Crystal	Symmetry	Case	Functional	Remark	Result
trigonal Li8SSb2	#156	-	ML-hybrid DFT (HSE06)	-	high-frequency dielectric constant ε∞ 6.59
monoclinic Ge3RhSr (11-2) surface	#12	-	ML-DFT (r2SCAN)	-	E_vac − EF 3.75 eV
La4Y2AlInSb8	P4mm	-	ML-r2SCAN+rVV10	-	shear modulus 32.6 GPa
Zr5Si3/BP (001) Schottky junction	-	-	ML-r2SCAN with HSE06 band edges	this method failed a lab check	electron injection barrier 0.96 eV
non-crystalline Zr0.81B0.19	-	-	ML-DFT (r2SCAN)	a learned potential made the glass; the modulus is about 15% above a fully relaxed glass's	E 83 GPa
film of face-centered cubic Pt (100) on tetragonal PrOCl (001)	-	-	ML-r2SCAN+rVV10	this method failed a lab check	interface separation energy 0.75 J m-2
rhombohedral F3Ir	#167	tellurium-for-fluorine substitution	ML-hybrid DFT (HSE06)	further charges may be stable	donor level (+1/0) above Ev 0.66 eV
cubic ordered Mg0.25Hg0.75S (100) surface	#215	from the bulk band edges	ML-hybrid DFT (HSE06)	-	IP 6.26 eV
In0.4375Ga0.5625As0.875P0.125/InP heterojunction on a (001) GaAs substrate	-	-	ML-HSE06 + SOC	this method failed a lab check	conduction band step from In0.4375Ga0.5625As0.875P0.125 to InP 0.12 eV
largely disordered CuNb on amorphous HfSiO4	-	-	ML-DFT (r2SCAN)	a learned potential made the glass; this method failed a lab check	effective workfunction Φ_eff 4.10 eV
Tm2Sc2ZnHgTe8	Cm	-	ML-DFT (r2SCAN)	4f levels left out	predicted Eg 0.62 eV
cubic AgAsCaS3	#198	-	ML-DFT (r2SCAN)	-	electronic contribution to the dielectric constant from r2SCAN 5.48
TiOs/c-BN (110) Schottky junction	-	-	ML-DFT (r2SCAN)	-	interface energy E_int 3.51 J m-2
a-SiO2/a-HfO2 (oxide layer: 50% Gd + 50% V)	-	-	ML-DFT (r2SCAN)	a learned potential made the glass; this method failed a lab check; the HfO2 is largely crystalline	Vth shift -0.259 V
Bi2Mg4O9	P-3c1	N on O's site	ML-hybrid DFT (HSE06)	further charges may be stable	acceptor level (0/-1) above Ev 2.21 eV
Ca2CuO2Br2 bilayer	-	-	ML-r2SCAN+rVV10	this method failed a lab check	separation work 0.274 J m-2